Output of a DFT surrogate for known or invented materials (not simulated directly).

R-3m NaHoS2(10-14) on Fd-3m ZnAl2S4(100) by ML-r2SCAN+rVV10 (remark: this method failed a lab check) -> work of separation 0.64 J/m²
P42/mnm MoO2(001) on P2/c MgWO4(110) by ML-r2SCAN+rVV10 (remark: this method failed a lab check) -> work of separation 1.48 J/m²
film of tetragonal YSi2 (001) on β-Mo2N (001) by ML-r2SCAN+rVV10 (remark: this method failed a lab check) -> work of separation 2.95 J/m²
film of hexagonal LaCu2 (10-11) on cubic GaAs (100), fit 2 by ML-r2SCAN+rVV10 (remark: this method failed a lab check) -> work of separation 2.26 J/m²
film of NaCl-type LuN (100) on orthorhombic Au2O3 (010) by ML-r2SCAN+rVV10 (remark: this method failed a lab check) -> work of separation 2.64 J/m²
film of cubic KMgF3 (100) on orthorhombic NiSi (001) by ML-r2SCAN+rVV10 (remark: this method failed a lab check) -> work of separation 0.80 J/m²
Fm-3m ZrN(100) on I4/mmm HfH2(101) by ML-r2SCAN+rVV10 (remark: this method failed a lab check) -> work of separation 2.16 J/m²
film of B2 YAg (100) on rhombohedral B (10-11), fit 2 by ML-r2SCAN+rVV10 (remark: this method failed a lab check) -> work of separation 3.75 J/m²
film of cubic RuAl (100) on cubic BaO (100), fit 2 by ML-r2SCAN+rVV10 (remark: this method failed a lab check) -> work of separation 1.62 J/m²
film of orthorhombic W2C (111) on rhombohedral PdCoO2 (01-12) by ML-r2SCAN+rVV10 (remark: this method failed a lab check) -> work of separation 3.20 J/m²
film of cubic BeS (110) on cubic Si (100), fit 2 by ML-r2SCAN+rVV10 (remark: this method failed a lab check) -> work of separation 0.74 J/m²
film of half-Heusler DyNiSb (100) on trigonal BaMg2P2 (10-11) by ML-r2SCAN+rVV10 (remark: this method failed a lab check) -> work of separation 1.33 J/m²